Formula & Symmetry & Case & Functional & Result \\
\hline
MnPd$_{14}$Pt & Amm2, No. 38 & - & ML-r2SCAN & RMS Fermi velocity 3.1 ×10⁵ m/s \\
K$_2$ThTe$_3$ & C2/m, No. 12 & - & ML-r2SCAN+rVV10 & m*$_{DOS}$,h 3.8 m0 \\
CuScO$_3$ & P-1, No. 2 & - & ML-r2SCAN & stiffness matrix element C$_{11}$ 279 GPa \\
ZrRe$_4$Ga$_3$ & R-3m, No. 166 & - & ML-r2SCAN & dip reflectance 49 % \\
Cs$_2$GdLuTi$_2$O$_8$ & P4/nmm, No. 129 & - & ML-r2SCAN & ρ$_{calc}$ 6.2 g/cm^3 \\
In$_2$TeS$_4$ & I4/m, No. 87 & (123) surface plane & ML-r2SCAN+rVV10 & occupied surface-state energy relative to the VBM 0.14 eV \\
Ca3Co4P4 & Immm & - & ML-r2SCAN & maximum Drude plasma frequency 3.1 eV \\
Mg$_4$Au$_5$Bi & P2$_1$2$_1$2, No. 18 & - & ML-r2SCAN & longitudinal acoustic velocity 3.1 km s⁻¹ \\
TiRhPt & I4mm & - & ML-r2SCAN & ρλ product along the least favorable axis 16 ×10⁻¹⁶ Ω m² \\
CsK2ZnH5 & I4/mcm & - & ML-r2SCAN shifted to the HSE06 gap & long-wavelength birefringence 0.020 \\
RbKPdF$_6$ & P312, No. 149 & - & ML-r2SCAN shifted to the HSE06 gap & index of refraction at 589 nm 1.5 \\
Y$_2$Pd$_5$Sb$_2$ & P4/mmm, No. 123 & - & ML-r2SCAN & ε$_2$ at 0.75 eV excluding the intraband (Drude) term 40 \\